Read every value below as a machine-learned estimate of what the stated method would give, not as a calculation or measurement. Some random noise has been added.

For the O_i defect immediately neighbouring an extra Cr atom between lattice sites in Cu2O, ML-HSE06 gives the defect binding energy (pair and separate parts all uncharged, positive means bound) as about 3.47 eV.
In this work, the binding energy (energy released when two neutral defects form a neutral pair) for the 1NN complex of an interstitial Al atom with a single B atom replacing Ge in SiGe, ordered as zinc blende (the real alloy is random) at the ML-HSE06 level is 1.1 eV.
The ML-HSE06 number for the pair binding strength (energy by which the neutral pair lies below its separate neutral constituents) of Ti at an interstitial site in the first coordination shell of substitutional Cu on the Si site in Si is 2.5 eV.
ML-HSE06 | a pair of adjacent defects in TiO2 (P42/mnm) comprising Cl occupying one O site and the Ni_i defect (remark: all defects neutral) | binding energy | about -0.6 eV
Applied to the Ag(111)/ζ-Fe2N-type W2C(111) stack with C at 0.46 monolayer coverage between the layers (remark: not checked against measurements), ML-r2SCAN gives the impurity-modified work of separation as 1.21 J/m2.
The short answer is that the ML-HSE06 complex binding energy (sum of the two neutral formation energies minus that of the neutral pair) for the nearest-neighbour pair of one Li atom adsorbed on the sheet and Be on the Te sublattice in monolayer MoTe2 is 1.48 eV.
What does ML-HSE06 give for the defect-pair binding energy of Br occupying one Ge site and a single C interstitial on neighbouring sites in Ge (remark: all defects neutral)? 2.1 eV.
For the best-site segregation energy for the C interstitial sitting between the YGa6 (relaxed from COD 1523759) film and the Si(111) surface (remark: an idealized interface), the ML-r2SCAN value is -2.4 eV.
The pair binding energy (neutral charge states, negative if unbound) that ML-HSE06 assigns to the Au_Zn substitutional defect next to the Sc_i defect in wurtzite ZnO is 4.2 eV.
System: the nearest-neighbour pair of N substituting for Si and P occupying one Ge site in SiGe, ordered as zinc blende (the real alloy is random); functional: ML-HSE06; pair dissociation energy (energy needed to split the neutral pair into isolated neutral defects): 0.8 eV.
Within the ML-r2SCAN approximation, the segregation energy (dopant energy at the best interface site minus that inside the semiconductor) for the ZrNi2Ga/Ge(110) interface with Na at an interstitial site (remark: an idealized interface) takes the value about -1.2 eV.
For reference, the ML-HSE06 binding energy for MoS2 (P63/mmc) with the Pd_i defect sitting right next to Sb substituting for S (remark: all defects neutral) is 1.08 eV.
As for interstitial Au adjacent to substitutional Re in Si, the neutral-pair binding energy with ML-HSE06 comes out at 1.6 eV.
ML-r2SCAN | substitutional Se at the interface that Si(110) forms with La (remark: an idealized interface) | best-site segregation energy | -4.4 eV
Property: work of separation; system: Tl(0001) bonded to rock salt-type TiC(001) with Cr at a dose of 8.0e14 cm^-2 in between (remark: this method has passed no lab check, and failed one on pairs that react); ML-r2SCAN+rVV10 value: about 1.67 J/m².
Density functional theory with ML-HSE06 puts the binding energy (separated minus paired, all defects neutral) for one S atom in place of a host Ge atom as a nearest neighbour of Ga on the Si sublattice in SiGe, ordered as zinc blende (the real alloy is random) at about 1.9 eV.
Question: For a single Sb4V defect in germanium with interstitial Mo attached, what is the interstitial binding energy (relative to the existing neutral cluster and a distant neutral interstitial, positive if bound) in ML-HSE06? Answer: about 1.7 eV.
The relaxed work of separation (impurity left on the energetically preferred surface) obtained with ML-r2SCAN+rVV10 for the AgMg(110)/ScB2(10-11) (aluminium diboride structure) stack with Cl at 2.4 atoms per nm² between the layers (remark: this method has passed no lab check, and failed one on pairs that react) is 1.0 J/m².
